Crystal, Method, Remark, low-frequency dielectric constant
amorphous Si54Al39Zr7 oxide, ML-DFT-r2SCAN, a learned potential made the glass, 5.85
a-Al₀.₅₂La₀.₃₃Bi₀.₁₅Ox, ML-DFT-r2SCAN, a learned potential made the glass, 16.5
amorphous hafnium aluminum oxynitride (Hf₀.₇₄Al₀.₂₆O₀.₈₅₈N₀.₆₇₄), ML-DFT-r2SCAN, a learned potential made the glass, 20.7
a-Se₀.₆₃Al₀.₁₇Te₀.₁₄Lu₀.₀₆, ML-DFT-r2SCAN, a learned potential made the glass, 13.8
a-Bi₀.₄₉Al₀.₃₇Ti₀.₁₄O₁.₅₇, ML-DFT-r2SCAN, a learned potential made the glass, 19.6
amorphous Sb17S53Se30, ML-DFT-r2SCAN, a learned potential made the glass, 11.1
a-Ta₀.₉₁Lu₀.₀₉Ox, ML-DFT-r2SCAN, a learned potential made the glass, 18.2
a-Sn₀.₅₆Ga₀.₂Hf₀.₁₉In₀.₀₅O₁.₈₈, ML-DFT-r2SCAN, a learned potential made the glass, 14.9
a-Ga₀.₅₇Hf₀.₄₃O₁.₇₁, ML-DFT-r2SCAN, a learned potential made the glass, 14.5
a-Al₀.₅₆Ti₀.₄₄O₁.₇₂, ML-DFT-r2SCAN, a learned potential made the glass, 16.2
amorphous Ge30Sb14Se39Te17, ML-DFT-r2SCAN, a learned potential made the glass, 22.7
amorphous Hf66Al15Ti14Pd5 oxide, ML-DFT-r2SCAN, a learned potential made the glass, 18.7
a-Te₀.₄₈Ge₀.₃₄Sb₀.₁₈, ML-DFT-r2SCAN, a learned potential made the glass, 38.0
a-Mg₀.₄₇Si₀.₄₄B₀.₀₉O₁.₄₈, ML-DFT-r2SCAN, a learned potential made the glass, 6.74
amorphous Hf63Ge14Si14Ta9 oxide, ML-DFT-r2SCAN, a learned potential made the glass, 14.1
amorphous hafnium boron oxynitride (Hf₀.₉₃B₀.₀₇O₀.₇₈₆N₀.₇₈₆), ML-DFT-r2SCAN, a learned potential made the glass, 24.1
a-Si₀.₆₂B₀.₂₂Ga₀.₁₆O₁.₈₁, ML-DFT-r2SCAN, a learned potential made the glass, 4.36
a-P₀.₅₉Al₀.₄₁O₂.₀₉, ML-DFT-r2SCAN, a learned potential made the glass, 4.72
a-Sn₀.₆₆Si₀.₂₃Ga₀.₁₁O₁.₉₄, ML-DFT-r2SCAN, a learned potential made the glass, 11.6
amorphous boron silicon oxynitride (B₀.₇Si₀.₃O₁.₂₈₃N₀.₂₄₄), ML-DFT-r2SCAN, a learned potential made the glass, 3.88
a-Ga₀.₄₇Hf₀.₄₂Sn₀.₁₁O₁.₇₇, ML-DFT-r2SCAN, a learned potential made the glass, 14.8
a-Ti₀.₈₂Sc₀.₁₈Ox, ML-DFT-r2SCAN, a learned potential made the glass, 29.7
amorphous B53Co25P22 oxide, ML-DFT-r2SCAN, a learned potential made the glass, 5.27
a-Si₀.₃₁Ti₀.₂₈B₀.₂Ge₀.₂₁O₁.₉, ML-DFT-r2SCAN, a learned potential made the glass, 6.70